Surrogate-model predictions for possibly hypothetical materials:

ML-HSE06 + SOC predicts that Si0.78125Ge0.21875/In0.5Ga0.5As0.875P0.125 on Si0.75Ge0.25(001) (remark: this method failed a lab check) has a conduction-band offset (In0.5Ga0.5As0.875P0.125 minus Si0.78125Ge0.21875) of 0.06 eV.

ML-DFT (r2SCAN) gives orthorhombic Au1 Nd1 O3 in Pbcm, No. 57 a static relative permittivity of 13.1.

ML-r2SCAN+rVV10 gives a-Bi26.4In19.1O27.3N27.3 (remark: a learned potential made the glass) a Young modulus of 57 GPa.

ML-hybrid DFT (HSE06) predicts that the point defect Cd_Se in orthorhombic ordered Mg0.5Cd0.5Se in Pmn21, No. 31 (remark: further charges may be stable) has a transition level ε(−1/0) measured from the VBM of 2.59 eV.

an ML model of a dielectric-dependent hybrid + SOC predicts that the LaScO3–PbSnO3 heterointerface on KNbO3(001) (remark: this method failed a lab check) has a valence-band offset (LaScO3 minus PbSnO3) of -0.50 eV.

ML-r2SCAN+rVV10 gives orthorhombic Sn2 Te4 Ti1 in Pbam, No. 55 an elastic shear modulus of 10.5 GPa.

ML-r2SCAN with HSE06 band edges predicts that the point defect V_O in orthorhombic O2 Sn1 in Pbcn, No. 60 (at the chemical potential limit most favorable to the defect) (remark: further charges may be stable) has an E_form (EF at midgap) of -0.60 eV.

ML-r2SCAN+rVV10 predicts that monolayer GeSe on ZrSiSe has an ideal work of separation (unrelaxed) of 0.35 J m⁻².

ML-r2SCAN+rVV10 gives monolayer MoSSe (Se side down) on Pb(100) an ideal work of separation (unrelaxed) of 0.38 J m⁻².

an ML model of a learned potential predicts that a-Si29.2Y5.1Mg2.2O54N9.5 has a dens. of 2.82 g/cc.

ML-r2SCAN with HSE06 band edges gives the point defect H_i in hexagonal Ca1 Ge3 O4 in P-62c, No. 190 (at the chemical potential limit most favorable to the defect) (remark: further charges may be stable) an E_form (EF at midgap) of 1.58 eV.

ML-hybrid DFT (HSE06) predicts that tetragonal O1 Sr4 Y2 in I41/amd, No. 141 has a predicted bandgap energy of 0.00 eV.